At the ML-r2SCAN+rVV10 level, amorphous Al0.46Y0.33Si0.21O1.6 (remark: a learned potential made the glass) shows a tensile modulus of 112 GPa.

At the ML-r2SCAN+rVV10 level, amorphous Zn0.45Mg0.41Ge0.1Sn0.04O1.14 (remark: a learned potential made the glass) shows a tensile modulus of 105 GPa.

At the ML-r²SCAN level, amorphous Co0.74Y0.26 (remark: a learned potential made the glass; the modulus is about 15% above a fully relaxed glass's) shows a tensile modulus of 87 GPa.

At the ML-r2SCAN+rVV10 level, amorphous Zr0.62H0.38 (2.042 g/cm3) (remark: a learned potential made the glass) shows a tensile modulus of 89 GPa.

At the ML-r2SCAN+rVV10 level, amorphous Se0.58As0.27Sb0.15 (remark: a learned potential made the glass) shows a tensile modulus of 17 GPa.

According to ML-r2SCAN+rVV10, amorphous Sr0.39Al0.35P0.26O1.56 (remark: a learned potential made the glass) has a tensile modulus of 63 GPa.

At the ML-r2SCAN+rVV10 level, amorphous aluminum zirconium silicon oxynitride (Al0.78Zr0.12Si0.1O1.38N0.153) (remark: a learned potential made the glass) shows a tensile modulus of 154 GPa.

According to ML-r2SCAN+rVV10, amorphous Al0.31Hf0.29Sr0.29Sc0.11O1.5 (remark: a learned potential made the glass) has a tensile modulus of 100 GPa.

According to ML-r2SCAN+rVV10, amorphous silicon barium aluminum boron oxynitride (Si0.57Ba0.25Al0.12B0.06O1.313N0.232) (remark: a learned potential made the glass) has a tensile modulus of 65 GPa.

At the ML-r2SCAN+rVV10 level, amorphous Sb0.57Te0.15Se0.15Ga0.13 (remark: a learned potential made the glass) shows a tensile modulus of 30 GPa.

According to ML-r2SCAN+rVV10, amorphous S0.42Ge0.27Nb0.17Sb0.14 (remark: a learned potential made the glass) has a tensile modulus of 42 GPa.

At the ML-r2SCAN+rVV10 level, amorphous Se0.57Ge0.4Zn0.03 (remark: a learned potential made the glass) shows a tensile modulus of 24 GPa.

At the ML-r2SCAN+rVV10 level, amorphous silicon lanthanum aluminum oxynitride (Si0.73La0.2Al0.07O1.114N0.501) (remark: a learned potential made the glass) shows a tensile modulus of 108 GPa.

At the ML-r2SCAN+rVV10 level, amorphous silicon zinc oxynitride (Si0.64Zn0.36O0.786N0.569) (remark: a learned potential made the glass) shows a tensile modulus of 124 GPa.

According to ML-r²SCAN, amorphous Fe41Zr44B15 (remark: a learned potential made the glass; the modulus is about 15% above a fully relaxed glass's) has a tensile modulus of 98 GPa.

At the ML-r2SCAN+rVV10 level, amorphous Si0.76Mg0.12Al0.12O1.82 (remark: a learned potential made the glass) shows a tensile modulus of 75 GPa.

At the ML-r2SCAN+rVV10 level, amorphous aluminum hafnium silicon magnesium oxynitride (Al0.68Hf0.2Si0.06Mg0.06O1.415N0.123) (remark: a learned potential made the glass) shows a tensile modulus of 153 GPa.

At the ML-r2SCAN+rVV10 level, amorphous Hf0.57Sc0.23La0.2O1.78 (remark: a learned potential made the glass) shows a tensile modulus of 126 GPa.

At the ML-r²SCAN level, amorphous Fe0.55Co0.21Hf0.16Ni0.08 (remark: a learned potential made the glass; the modulus is about 15% above a fully relaxed glass's) shows a tensile modulus of 138 GPa.

At the ML-r2SCAN+rVV10 level, amorphous Si0.35S0.32Ge0.21Te0.12 (remark: a learned potential made the glass) shows a tensile modulus of 38 GPa.

At the ML-r2SCAN+rVV10 level, amorphous Si27.9Y4.3Al4O54.9N8.9 (remark: a learned potential made the glass) shows a tensile modulus of 95 GPa.

At the ML-r2SCAN+rVV10 level, amorphous As52Si21Zn18Ga9 oxide (remark: a learned potential made the glass) shows a tensile modulus of 54 GPa.

At the ML-r2SCAN+rVV10 level, amorphous Si0.54Ti0.2Y0.16Al0.1O1.87 (remark: a learned potential made the glass) shows a tensile modulus of 82 GPa.

At the ML-r²SCAN level, amorphous Fe0.47Ta0.33Co0.13Ba0.07 (remark: a learned potential made the glass; the modulus is about 15% above a fully relaxed glass's) shows a tensile modulus of 97 GPa.

According to ML-r2SCAN+rVV10, amorphous Sn0.51La0.28W0.21O2.07 (remark: a learned potential made the glass) has a tensile modulus of 88 GPa.

At the ML-r2SCAN+rVV10 level, amorphous Sn0.69Zr0.31Ox (remark: a learned potential made the glass) shows a tensile modulus of 130 GPa.

According to ML-r2SCAN+rVV10, amorphous Si43La30B27 oxide (remark: a learned potential made the glass) has a tensile modulus of 64 GPa.

At the ML-r2SCAN+rVV10 level, amorphous aluminum hafnium oxynitride (Al0.91Hf0.09O1.345N0.133) (remark: a learned potential made the glass) shows a tensile modulus of 169 GPa.

At the ML-r2SCAN+rVV10 level, amorphous hafnium silicon oxynitride (Hf0.73Si0.27O1.195N0.537) (remark: a learned potential made the glass) shows a tensile modulus of 146 GPa.

At the ML-r2SCAN+rVV10 level, amorphous Te0.5Sb0.26Ga0.14Se0.1 (remark: a learned potential made the glass) shows a tensile modulus of 22 GPa.

According to ML-r2SCAN+rVV10, amorphous hafnium aluminum zirconium oxynitride (Hf0.66Al0.29Zr0.05O1.108N0.498) (remark: a learned potential made the glass) has a tensile modulus of 164 GPa.

At the ML-r2SCAN+rVV10 level, amorphous B0.5H0.27N0.17Zr0.06 (2.345 g/cm3) (remark: a learned potential made the glass) shows a tensile modulus of 262 GPa.